Compound  Space group  Theory  Drude plasma frequency [eV]
LaPdAu2  Pmmn  ML-r2SCAN meta-GGA  4.21